{"compound": "Co2La2Ge2C", "space_group": "C2/m", "method": "ML-DFT (r2SCAN)", "resistivity times mean free path along worst axis [×10⁻¹⁶ Ω m²]": 39.9}
{"compound": "Pd4Os3Al", "space_group": "P4/mmm", "method": "ML-DFT (r2SCAN)", "log moment slope with log volume": 5.79}
{"compound": "TmTaO4 (thulium tantalum oxide)", "space_group": "C2/c", "method": "ML-hybrid DFT (HSE06)", "birefringence": 0.098}
{"compound": "VCrPtIr intermetallic", "space_group": "R-3m", "method": "ML-DFT (r2SCAN)", "states at the Fermi level [per eV per atom]": 0.638}
{"compound": "La2HfTiO7 (lanthanum hafnium titanium oxide)", "space_group": "Ima2", "method": "ML-DFT (r2SCAN)", "electron polaron binding [meV]": 357}
{"compound": "AlKAs2O7", "space_group": "C2", "system": "at 300 K", "method": "ML-DFT (r2SCAN)", "lattice thermal conductivity [W/(m K)]": 2.81}
{"compound": "C19H18O3", "space_group": "P-1", "method": "ML-r²SCAN+rVV10", "universal anisotropy index": 4.2}
{"compound": "W2ScYLa2Ca2O12", "space_group": "P1", "method": "ML-r²SCAN+U", "estimated least direct gap [eV]": 1.87}